Estimated by a model fitted to DFT

A single B atom replacing Si as a nearest neighbour of Ag on the Si sublattice in silicon was studied in ML-HSE06, where its binding energy for E_F pinned at mid-gap equals 0.27 eV.